CsP2IO8 [#12], V_O⁰ center, O-rich by ML-r2SCAN -> formation energy 1.82 eV
Ca2Ag2NiO2Se2 [#139], V_Ni⁰ center, Ni-rich by ML-r2SCAN -> formation energy 1.45 eV
SrRuGa2 [#62], V_Ru⁰ center, Ru-rich by ML-r2SCAN -> formation energy 1.03 eV
BaTa2O6 [Pnma], neutral O vacancy, O-rich by ML-r2SCAN -> formation energy 6.29 eV
La3Fe4Ga4 [#217], V_La⁰ center, La-rich by ML-r2SCAN -> formation energy 2.67 eV
Er2RhPd [#225], V_Rh⁰ center, Rh-rich by ML-r2SCAN -> formation energy 1.84 eV
LaPdAl [#62], V_Pd⁰ center, Pd-rich by ML-r2SCAN -> formation energy 2.44 eV
Ti3Rh4Ge [#47], V_Ge⁰ center, Ge-rich by ML-r2SCAN -> formation energy 1.08 eV
WMoSi4 [P4/mmm], neutral Mo vacancy, Mo-rich by ML-r2SCAN -> formation energy 3.78 eV
Hf2ZrO6 [#141], V_Hf⁰ center, Hf-rich by ML-r2SCAN -> formation energy 16.21 eV
K2Cu4P3 [#12], V_Cu⁰ center, Cu-rich by ML-r2SCAN -> formation energy 0.61 eV
Tb2InTe [#141], V_Te⁰ center, Te-rich by ML-r2SCAN+rVV10 -> formation energy 4.47 eV
Mn2VAl [#225], v_Al⁰ center, Al-rich by ML-r2SCAN -> formation energy 3.02 eV
PtSnSe4 [#10], V_Se⁰ center, Se-rich by ML-r2SCAN+D4 -> formation energy 1.77 eV
ZnInGaO4 [#74], V_Zn⁰ center, Zn-rich by ML-r2SCAN -> formation energy 6.76 eV
BaAg3Li5 [#63], V_Li⁰ center, Li-rich by ML-r2SCAN -> formation energy 0.65 eV
CaSi [#63], V_Si⁰ center, Si-rich by ML-r2SCAN -> formation energy 1.90 eV
Rb4Ho3BiTe8 [R-3m], neutral Bi vacancy, Bi-rich by ML-r2SCAN+rVV10 -> formation energy 3.61 eV
Ti2MnAl2Cr3 [#174], V_Ti⁰ center, Ti-rich by ML-r2SCAN -> formation energy 2.42 eV
Cu4SeS3 [#31], V_Se⁰ center, Se-rich by ML-r2SCAN -> formation energy 1.13 eV
Mg9V7O16 [#12], v_O⁰ center, O-rich by ML-r2SCAN+U -> formation energy 6.33 eV
Cd5ScN4 [#51], V_N⁰ center, N-rich by ML-r2SCAN -> formation energy -0.23 eV
Tl2Sn2S3 [C2/c], neutral S vacancy, S-rich by ML-r2SCAN+rVV10 -> formation energy 2.16 eV
SrFe2Al9 [P6/mmm], neutral Fe vacancy, Fe-rich by ML-r2SCAN -> formation energy 2.03 eV